Estimates for ideal, clean interfaces

Fd-3m LiZn(110) on R-3m B6As(10-11) / ML-predicted r²SCAN+rVV10 (remark: this method failed a lab check: work of separation) / ideal work of separation (W_sep) 2.3 J/m2
TiSi2 (001) [Fddd] on top of rhombohedral PdCoO2 (0001) / ML-predicted r²SCAN+rVV10 / ideal work of separation (W_sep) 5.8 J/m2
hcp Lu (0001) on top of rhombohedral Ba2PCl (10-14) / ML-predicted r²SCAN+rVV10 (remark: this method failed a lab check: work of separation) / ideal work of separation (W_sep) 1.1 J/m2
Cu(001) on BaO-ended BaZrO3(001) (cubic perovskite structure) / ML-predicted r²SCAN+rVV10 (remark: this method failed a lab check: a work of adhesion's change between two substrates) / separation work 0.8 J/m2
MAX-phase Zr2InN (0001) on top of α-Ga (001) / ML-predicted r²SCAN+rVV10 / ideal work of separation (W_sep) 3.6 J/m2
hexagonal Ru (10-10) on top of cubic MgPd (111) / ML-predicted r²SCAN+rVV10 / ideal work of separation (W_sep) 3.5 J/m2
L12 VIr3 (111) on top of rhombohedral CaCN2 (01-12) / ML-predicted r²SCAN+rVV10 (remark: this method failed a lab check: work of separation) / ideal work of separation (W_sep) 1 J/m2
orthorhombic In4Te3 (010) on top of cubic HfPdSn (100) / ML-predicted r²SCAN+rVV10 / ideal work of separation (W_sep) 1 J/m2
tetragonal Ti5Te4 (100) on top of TiO2 (101) [I4_1/amd] / ML-predicted r²SCAN+rVV10 (remark: this method failed a lab check: work of separation) / ideal work of separation (W_sep) 0.8 J/m2
R-3m CuGaO2(01-12) on R3m CsGeI3(11-20) / ML-predicted r²SCAN+rVV10 / ideal work of separation (W_sep) 0.3 J/m2
rhombohedral Pt3Te4 (0001) on top of orthorhombic TiGe2 (010) / ML-predicted r²SCAN+rVV10 / ideal work of separation (W_sep) 0.8 J/m2
tetragonal TiAl3 (101) on top of rhombohedral BaGeF6 (01-12) / ML-predicted r²SCAN+rVV10 (remark: this method failed a lab check: work of separation) / ideal work of separation (W_sep) 1.1 J/m2
hexagonal Tm (0001) on top of cubic ScPt3 (100) / ML-predicted r²SCAN+rVV10 / ideal work of separation (W_sep) 4.9 J/m2
Cu3Au-type PaIr3 (111) on top of cubic Si (111) / ML-predicted r²SCAN+rVV10 (remark: this method failed a lab check: work of separation) / ideal work of separation (W_sep) 3.6 J/m2
tetragonal TiAlN2 (110) [rock salt (100)] on top of hexagonal NbSe2 (0001) / ML-predicted r²SCAN+rVV10 / ideal work of separation (W_sep) 1.6 J/m2
Na(110) on HfSi(210) (FeB structure) / ML-predicted r²SCAN+rVV10 (remark: this method has passed no lab check, and failed one on pairs that react) / separation work 1.1 J/m2
Fm-3m Co2MnGa(111) on Fm-3m Au(100) / ML-predicted r²SCAN+rVV10 / ideal work of separation (W_sep) 3.3 J/m2
P4/mmm MnAl(001) on Pm-3m LuMg(111) / ML-predicted r²SCAN+rVV10 / ideal work of separation (W_sep) 3 J/m2
α-V2C (110) on top of tetragonal Ca2ZnN2 (001) / ML-predicted r²SCAN+rVV10 (remark: this method failed a lab check: work of separation) / ideal work of separation (W_sep) 2.5 J/m2
cubic Lu2O3 (110) on top of cubic C (110) / ML-predicted r²SCAN+rVV10 / ideal work of separation (W_sep) 1.5 J/m2
tetragonal Sn (100) on top of loellingite FeAs2 (010) / ML-predicted r²SCAN+rVV10 (remark: this method failed a lab check: work of separation) / ideal work of separation (W_sep) 1.1 J/m2
tetragonal Sm2O2Te (103) on top of cubic InP (110) / ML-predicted r²SCAN+rVV10 / ideal work of separation (W_sep) 0.7 J/m2
cubic ScSe (100) on top of hexagonal YCu5 (10-10) / ML-predicted r²SCAN+rVV10 / ideal work of separation (W_sep) 1.5 J/m2
I-42d CuGaTe2(110) on P42/mnm NiF2(101) / ML-predicted r²SCAN+rVV10 / ideal work of separation (W_sep) 0.4 J/m2